Machine-learning estimates, not calculations

Ibam V6Si5 (010)/P41212 TeO2 (100) interface / surrogate r2SCAN+rVV10 (remark: this method failed a lab check: work of separation) / interface separation energy 3.65 J/m2
Pnma Co2Si(100) on Cmcm BaPdS2(010) / surrogate r2SCAN+rVV10 (remark: this method failed a lab check: work of separation) / interface separation energy 2.03 J/m2
Fd-3m LaNi2 (111)/Pnma SnS (100) interface / surrogate r2SCAN+rVV10 (remark: this method failed a lab check: work of separation) / interface separation energy 1.93 J/m2
P63/mmc Lu(10-11) on I41/a CaMoO4(101) / surrogate r2SCAN+rVV10 (remark: this method failed a lab check: work of separation) / interface separation energy 2.64 J/m2
Pmmn CuTe (001)/P4/mmm MnGa (001) interface / surrogate r2SCAN+rVV10 / interface separation energy 1.62 J/m2
Im-3m Nb (110)/P-3m1 Ta2C (0001) interface / surrogate r2SCAN+rVV10 / interface separation energy 5.45 J/m2
Pm-3m LiTl(110) on Cmc21 WP2(010) / surrogate r2SCAN+rVV10 / interface separation energy 1.3 J/m2
Al3Sc (111)/N-terminated Ta2N (0001) (ε-Fe2N type) / surrogate r2SCAN+rVV10 (remark: this method has passed no lab check, and failed one on pairs that react) / work of interfacial separation per unit area 3.08 J/m2
P6222 NbSi2(0001) on P63/mmc MoS2(0001) / surrogate r2SCAN+rVV10 (remark: this method failed a lab check: work of separation) / interface separation energy 0.77 J/m2
R-3 CaSnO3(10-14) on I-42d CuGaSe2(110) / surrogate r2SCAN+rVV10 / interface separation energy 1.05 J/m2
I4/m Ti4O5(001) on P-6m2 MoC(10-10) / surrogate r2SCAN+rVV10 / interface separation energy 4.92 J/m2
P41212 Ti5Si4 (101)/P213 RhSi (100) interface / surrogate r2SCAN+rVV10 / interface separation energy 3.18 J/m2
P4/mmm NbIr (110)/R-3 Pd20Te7 (01-12) interface / surrogate r2SCAN+rVV10 / interface separation energy 3.72 J/m2
Fm-3m Co (100)/C2/m Y2Si2O7 (010) interface / surrogate r2SCAN+rVV10 (remark: this method failed a lab check: work of separation) / interface separation energy 0.65 J/m2
Be (0001)/TiO2 (100) (rutile structure) / surrogate r2SCAN+rVV10 (remark: this method failed a lab check: a work of adhesion's change between two substrates) / work of interfacial separation per unit area 1.37 J/m2
Pm-3m TiIr3 (110)/P21/m ZrSe3 (001) interface / surrogate r2SCAN+rVV10 (remark: this method failed a lab check: work of separation) / interface separation energy 2.38 J/m2
P6/mmm ThNi2 (10-10)/Fm-3m CaF2 (110) interface / surrogate r2SCAN+rVV10 (remark: this method failed a lab check: work of separation) / interface separation energy 1.17 J/m2
P6/mmm YCo5(10-10) on Cmc21 Ge2ON2(100) / surrogate r2SCAN+rVV10 (remark: this method failed a lab check: work of separation) / interface separation energy 3.47 J/m2
F-43m AlSb(111)B on F-43m GaSb(111)B / surrogate r2SCAN+rVV10 / interface separation energy 1.46 J/m2
P63/mmc Mo2GaC (0001)/Fm-3m PbF2 (111) interface / surrogate r2SCAN+rVV10 (remark: this method failed a lab check: work of separation) / interface separation energy 1.23 J/m2
P63/mmc Ti (10-11)/Fd-3m YIr2 (110) interface / surrogate r2SCAN+rVV10 / interface separation energy 5.35 J/m2
P63/mcm Zr5Si3 (10-11)/R-3m RbSmS2 (10-14) interface / surrogate r2SCAN+rVV10 (remark: this method failed a lab check: work of separation) / interface separation energy 1.56 J/m2
Pm-3m ZrRu (110)/P-62m CaAgAs (10-10) interface / surrogate r2SCAN+rVV10 (remark: this method failed a lab check: work of separation) / interface separation energy 2.66 J/m2
Fm-3m Li2S(110) on Fd-3m ZnAl2O4(110) / surrogate r2SCAN+rVV10 / interface separation energy 1.33 J/m2